Machine-learning estimates, not calculations

We ran ML-HSE06 on the N_O-Re_In complex in crystalline InGaZnO4, with Ga and Zn ordered in rows and found that its E_B (neutral) is 1.56 eV.
We ran estimated HSE06 on a single Cl interstitial in the first coordination shell of Mn at an interstitial site in silicon (remark: shallow levels aren't counted) and found that its thermodynamic charge transition level (+2/+1) from the valence band is 0.51 eV.